We used a machine-learned model to estimate what the named method would give for every value below; these are not calculations or measurements. Some random noise has been added.

According to ML-HSE06, the binding energy (separated minus paired, all defects neutral) for a complex of Bi on the Mo sublattice and Sc on the Te sublattice at nearest-neighbour separation in monolayer MoTe2 equals about 1.4 eV.
Applied to the first-neighbour pair formed by the V_O defect and one C atom in place of a host O atom in wurtzite ZnO (remark: all defects neutral), ML-HSE06 gives the binding energy as 1.4 eV.
Density functional theory with ML-HSE06 puts the pairing energy (isolated neutral defects minus neutral pair, positive if bound) for substitutional Fe on the Mo site immediately neighbouring O substituting for Se in monolayer MoSe2 at 0.4 eV.
For the defect binding energy (pair and separate parts all uncharged, positive means bound) of Ta on the Ti sublattice immediately neighbouring the F_O substitutional defect in anatase TiO2, ML-HSE06 yields 0.6 eV.
Modelling a defect pair in zinc-blende ZnTe with one W atom in an interstitial position next to a single Ru atom replacing Zn with ML-HSE06, one finds that the pair binding energy (neutral charge states, negative if unbound) is 2.38 eV.
Turning to CeO2 containing one Ru atom in an interstitial position and the Sb-on-Ce substitution as nearest neighbours, the ML-HSE06 defect-pair binding energy (all species neutral, positive for attraction) amounts to about 2.9 eV.
